Estimates for ideal, clean interfaces

Crystal  Method  Remark  W_sep [J/m²]
tetragonal Mo₂N(001) grown on orthorhombic PtO₂(100)  surrogate r2SCAN+rVV10  this method failed a lab check: work of separation  4.22
cubic Co₂MnSi(111) grown on rhombohedral PtTe(0001)  surrogate r2SCAN+rVV10  -  2.5
CsCl-type ErMg(100) grown on cubic RbCl(100)  surrogate r2SCAN+rVV10  this method failed a lab check: work of separation  0.35
hexagonal NiSb(10-11) grown on hexagonal Ru(10-10)  surrogate r2SCAN+rVV10  -  3.32
P-3m1 AgScSe2(10-14) on P4/nmm SnO(001)  surrogate r2SCAN+rVV10  -  0.72
Fd-3m LiGa(100) on Pm-3m TbHg(111)  surrogate r2SCAN+rVV10  -  1.94
tetragonal BaCu₂O₂(100) grown on cubic CdS(110)  surrogate r2SCAN+rVV10  -  0.82
Li(110) on Ti-ended TiB2(0001) (aluminium diboride structure)  surrogate r2SCAN+rVV10  this method has passed no lab check, and failed one on pairs that react  2.23
tetragonal Ta₂Si(112) grown on orthorhombic GeF₂(101)  surrogate r2SCAN+rVV10  this method failed a lab check: work of separation  2.46
tetragonal TiAlN₂(001) [rock salt (100)] grown on MgCu2-type NdPt₂(111)  surrogate r2SCAN+rVV10  -  2.34
bct In(001) grown on cubic Rb₂Se(110)  surrogate r2SCAN+rVV10  this method failed a lab check: work of separation  0.56
marcasite-type NiSb₂(010) grown on rhombohedral RbDyO₂(10-14)  surrogate r2SCAN+rVV10  this method failed a lab check: work of separation  0.54
tetragonal YSi₂(001) grown on monoclinic InGa₃N₄(010) [wurtzite (11-20)]  surrogate r2SCAN+rVV10  this method failed a lab check: work of separation  1.99
P63/mcm Sc5Ge3(10-10) on I4/mmm HfH2(112)  surrogate r2SCAN+rVV10  -  2.97
rhombohedral Pt₃Te₄(0001) grown on cubic ZrO₂(111)  surrogate r2SCAN+rVV10  this method failed a lab check: work of separation  0.35
α-Li₃N(11-20) grown on rhombohedral CaGa₂As₂(10-14)  surrogate r2SCAN+rVV10  -  1.38
orthorhombic OsP₂(101) grown on orthorhombic SrSnO₃(101)  surrogate r2SCAN+rVV10  -  1.99
P6/mmm NdGa2(0001) on Fd-3m LaRh2(110)  surrogate r2SCAN+rVV10  -  3.39
orthorhombic YGe(111) grown on Cu3Au-type NbIr₃(100)  surrogate r2SCAN+rVV10  -  4.21
TiO2-terminated cubic perovskite-structured BaTiO₃(001)–CoAl(110) interface  surrogate r2SCAN+rVV10  this method failed a lab check: a work of adhesion's change between two substrates  1.84
hexagonal Cd(0001) grown on orthorhombic ZnCl₂(010)  surrogate r2SCAN+rVV10  this method failed a lab check: work of separation  0.32
Pm-3m SmRh(110) on Pm-3m Ti3AlN(110)  surrogate r2SCAN+rVV10  -  3.44
cubic NdSe(100) grown on tetragonal MnPd(110)  surrogate r2SCAN+rVV10  -  1.87
cubic SrMg(111) grown on hexagonal Ti₂GaC(0001)  surrogate r2SCAN+rVV10  -  2.31